Learned estimates of DFT results for possibly hypothetical materials (not simulated directly).

We ran ML-r²SCAN on In2SnO5 in I4_1/amd, tetragonal and found that its κL (avg., isotopically pure, 300 K, r2SCAN-BTE) is 2.3 W/mK.
We ran ML-r²SCAN on CuMgInTe3 in C222_1, orthorhombic (temperature: 300) and found that its κL (avg., isotopically pure, 300 K, r2SCAN-BTE) is 7 W/mK.
When La2VO4(AsO4) in I-4m2, tetragonal is calculated with ML-r²SCAN, the κL (avg., isotopically pure, 300 K, r2SCAN-BTE) is 6 W/mK.
When La2Ag2O2TeSe in P4mm (at 300 K) is calculated with ML-r²SCAN, the lattice thermal conductivity κl in the absence of isotopic disorder is 1.5 W/mK.
When CoAu2SnO4 in P2/m, monoclinic (temperature: 300 K) is calculated with ML-r2SCAN+U, the lattice thermal conductivity κl in the absence of isotopic disorder is 19 W/mK.
We ran ML-r²SCAN on Mg2BeZn2Se5 in I-4m2, tetragonal and found that its κL (avg., isotopically pure, 300 K, r2SCAN-BTE) is 13 W/mK.
When BaSr2CoO5 in I4/mcm, tetragonal (temperature: 300 K) is calculated with ML-r2SCAN+U, the lattice thermal conductivity κl in the absence of isotopic disorder is 1.9 W/mK.
When In2ZrS5 in P-3m1, trigonal (temperature: 300 K) is calculated with ML-r2SCAN+rVV10, the lattice thermal conductivity κl in the absence of isotopic disorder is 4 W/mK.
When ordered Sr1.5Ca1.5MoO6 in R-3, rhombohedral (temperature: 300 K) is calculated with ML-r²SCAN, the lattice thermal conductivity κl in the absence of isotopic disorder is 2.6 W/mK.
When K4Mn3Cl10 in I4/mmm, tetragonal (temperature: 300 K) is calculated with ML-r2SCAN+U+rVV10, the lattice thermal conductivity κl in the absence of isotopic disorder is 0.7 W/mK.
We ran ML-r2SCAN+rVV10 on Sr10Pa5V3In2S30 in P-42m, tetragonal (temperature: 300 K) and found that its lattice thermal conductivity κl in the absence of isotopic disorder is 1.1 W/mK.
We ran ML-r²SCAN on Zr9O3N10 in P6_3, hexagonal and found that its κL (avg., isotopically pure, 300 K, r2SCAN-BTE) is 4 W/mK.
We ran ML-r²SCAN on Y2CdO4 in C2/m (at 300 K) and found that its lattice thermal conductivity κl in the absence of isotopic disorder is 4 W/mK.
We ran ML-r²SCAN on Na3RhH4 in Cmcm, orthorhombic (temperature: 300 K) and found that its lattice thermal conductivity κl in the absence of isotopic disorder is 2.3 W/mK.
When Rb3ZrSiF11 in Pnma, orthorhombic (temperature: 300) is calculated with ML-r²SCAN, the κL (avg., isotopically pure, 300 K, r2SCAN-BTE) is 0.6 W/mK.
When ordered ZrSnGeSe4.5S1.5 in C2/m, monoclinic (temperature: 300 K) is calculated with ML-r2SCAN+rVV10, the lattice thermal conductivity κl in the absence of isotopic disorder is 2.9 W/mK.